# Surrogate-model predictions

Calculations on the cubic Lu$_2$O$_3$ (100)/rhombohedral Ga$_2$O$_3$ (01$\bar{1}$2) heterointerface with ML-r2SCAN+rVV10 with HSE06 band edges yield an E$_v$(Lu$_2$O$_3$) - E$_v$(Ga$_2$O$_3$) of 1.00 eV.
With ML-r2SCAN+rVV10 with HSE06 band edges, we obtain for the cubic SiC$_2$N$_4$ (100)/rhombohedral NaScO$_2$ (10$\bar{1}$4) heterointerface an E$_v$(SiC$_2$N$_4$) - E$_v$(NaScO$_2$) of -0.09 eV.
With ML-r2SCAN+rVV10 with HSE06 band edges, we obtain for the trigonal GeO$_2$ (10$\bar{1}$1)/tetragonal SnO$_2$ (101) heterointerface an E$_v$(GeO$_2$) - E$_v$(SnO$_2$) of -0.81 eV.
With ML-r2SCAN+rVV10 with HSE06 band edges, we obtain for the hexagonal InGaO$_3$ (11$\bar{2}$0)/hexagonal Ba$_4$Ta$_2$O$_9$ (0001) heterointerface an E$_v$(InGaO$_3$) - E$_v$(Ba$_4$Ta$_2$O$_9$) of -0.48 eV.
With ML-r2SCAN+rVV10 with HSE06 band edges, we obtain for the orthorhombic BaAu$_2$P$_4$ (001)/orthorhombic Ca$_2$Si (100) heterointerface an E$_v$(BaAu$_2$P$_4$) - E$_v$(Ca$_2$Si) of -0.45 eV.
Calculations on the hexagonal CuScO$_2$ (11$\bar{2}$0)/L-Mg$_2$NF (001) heterointerface with ML-r2SCAN+rVV10 with HSE06 band edges yield an E$_v$(CuScO$_2$) - E$_v$(Mg$_2$NF) of 0.04 eV.
Calculations on F-43m ScNiBi(110) on F-43m BP(100) with ML-r2SCAN+rVV10 with HSE06 band edges yield an E$_v$(ScNiBi) - E$_v$(BP) of 0.82 eV.
Calculations on the cubic NaF (100)/rhombohedral PrAlO$_3$ (11$\bar{2}$0) heterointerface with ML-r2SCAN+rVV10 with HSE06 band edges (remark: 4f levels left out) yield an E$_v$(NaF) - E$_v$(PrAlO$_3$) of -2.75 eV.
With ML-r2SCAN+rVV10 with HSE06 band edges, we obtain for the hexagonal GdInO$_3$ (11$\bar{2}$0)/tetragonal HfO$_2$ (100) heterointerface (remark: 4f levels left out) an E$_v$(GdInO$_3$) - E$_v$(HfO$_2$) of 0.08 eV.
Calculations on the tetragonal MgF$_2$ (101)/monoclinic Pb$_2$O$_3$ (10$\bar{1}$) heterointerface with ML-r2SCAN+rVV10 with HSE06 band edges yield an E$_v$(MgF$_2$) - E$_v$(Pb$_2$O$_3$) of -3.38 eV.
With ML-r2SCAN+rVV10 with HSE06 band edges, we obtain for R-3m Cs2O(0001) on Fm-3m Rb2SnCl6(111) an E$_v$(Cs$_2$O) - E$_v$(Rb$_2$SnCl$_6$) of 2.97 eV.
Calculations on the zircon-type ZrSiO$_4$ (100)/kesterite Cu$_2$ZnSnS$_4$ (001) heterointerface, lattice match 2 with ML-r2SCAN+rVV10 with HSE06 band edges yield an E$_v$(ZrSiO$_4$) - E$_v$(Cu$_2$ZnSnS$_4$) of -3.86 eV.